Rough figures, taken from calculations and perturbed at random.

Checked the approximate HSE E_seg (relative to bulk Si0.5Ge0.5) for Br in an interfacial interstitial site of the Si0.5Ge0.5/Si(110) heterostructure (areal density 1.19 × 10¹⁴ cm⁻²) (remark: another sort of site lies lower; the alloy is an ordered stand-in) and got 0.0 eV.
For Na in an interfacial interstitial site of the Si0.5Ge0.5/Si(111) heterostructure (areal density 0.65 × 10¹⁴ cm⁻²) (remark: the alloy is an ordered stand-in), the energy change on moving the impurity from bulk silicon to the interface at the approximate r²SCAN level of theory is about -0.22 eV.
For S replacing As at the interface between In0.5Al0.5As and the In0.5Ga0.5As(001) substrate (areal density 1.44 × 10¹⁴ cm⁻²), the E_seg (relative to bulk In0.5Al0.5As) at the approximate r²SCAN level of theory is -0.1 eV.
The E_seg (relative to bulk In0.25Ga0.75As) that approximate r²SCAN assigns to Sb replacing As at the interface between In0.25Ga0.75As and the GaAs(001) substrate (areal density 0.78 × 10¹⁴ cm⁻²) is -0.10 eV.
Approximate HSE E_seg (relative to bulk Si0.25Ge0.75) for Se substituting for Ge or Si at the interface of Ge grown on Si0.25Ge0.75(001) (areal density 1.59 × 10¹⁴ cm⁻²) (remark: the alloy is an ordered stand-in): -0.1 eV.
The approximate r²SCAN functional places the E_seg (relative to bulk In0.5Ga0.5As) for B substituting for Al, Ga or In at the In0.5Al0.5As/In0.5Ga0.5As(001) interface (areal density 1.44 × 10¹⁴ cm⁻²) at about -0.03 eV.
We consider Ga replacing Ge or Si at the interface between Si0.5Ge0.5 and the Si(110) substrate (areal density 1.19 × 10¹⁴ cm⁻²) (remark: the alloy is an ordered stand-in), for which the approximate HSE E_seg (relative to bulk Si0.5Ge0.5) is 0.05 eV.
In approximate r²SCAN, the E_seg (relative to bulk Si0.75Ge0.25) associated with Mg in place of Ge or Si at the interface of Si on Si0.75Ge0.25(001) (0.83×10¹⁴ per cm²) (remark: the alloy is an ordered stand-in) is about 0.02 eV.
Question: For O in place of N at the interface of In0.25Ga0.75N on GaN(0001) (2.85×10¹⁴ per cm²), what is the E_seg (relative to bulk GaN) in approximate HSE? Answer: about -0.47 eV.
The energy change on moving the impurity from bulk silicon to the interface for Cu as an interstitial at the interface of Si0.75Ge0.25 on Si(001) (0.84×10¹⁴ per cm²) (remark: the alloy is an ordered stand-in), according to approximate r²SCAN, is -0.02 eV.
For N substituting for Ge or Si at the Ge/Si(001) heterointerface (areal density 1.69 × 10¹⁴ cm⁻²) (remark: another sort of site lies lower), the approximate HSE energy change on moving the impurity from bulk silicon to the interface is about 0.0 eV.
